Properties predicted by machine learning for possibly hypothetical materials (not first-principles results):

1. Mg2Ti3Pd17Au6 (P4/mmm), (001) surface: ML-DFT-r2SCAN work function 4.93 eV
2. Hf3Ti2Al4 (C2/m): ML-DFT-r2SCAN bulk modulus 117 GPa
3. Hg0.3125Mg0.6875Se0.1875Te0.8125/CdTe on InSb(110): ML-HSE06+SOC (remark: this method failed a lab check) hole barrier from the first layer into the second -0.28 eV
4. 1L MoSi2N4 in contact with 1T-TaS2: ML-r2SCAN+rVV10 unrelaxed work of separation 0.31 J/m²
5. a-ZrO2–Nb3Ru interface: ML-DFT-r2SCAN (remark: a learned potential made the glass; this method failed a lab check) effective work function 3.94 eV
6. Sc4SeS5 (C2/m), substitutional nickel impurity at the scandium site (Ni_Sc), under the most favorable growth conditions for the defect: ML-r2SCAN with HSE06 band edges (remark: further charges may be stable) formation energy with Fermi level in mid gap 1.24 eV
7. Ga3Sb (P6_3/mcm): ML-DFT-r2SCAN predicted band gap 0.00 eV
8. Ti2AlC contact to indium arsenide (001): ML-r2SCAN with HSE06 band edges (remark: this method failed a lab check) electron barrier -0.50 eV